{"formula": "monoclinic In2GaPd8", "sg": "C2/m", "xc": "ML-r2SCAN", "imaginary part of the interband dielectric function at 1.25 eV": 24.5}
{"formula": "cubic ordered Mo0.5W0.5Cr2", "sg": "F-43m", "xc": "ML-r2SCAN", "imaginary part of the interband dielectric function at 1.25 eV": 34.3}
{"formula": "CaMg4Zn2", "sg": "R-3m", "xc": "ML-r2SCAN", "imaginary part of the interband dielectric function at 1.25 eV": 29.3}
{"formula": "hexagonal CaNiSn", "sg": "P63/mmc", "xc": "ML-r2SCAN", "imaginary part of the interband dielectric function at 1.25 eV": 15.3}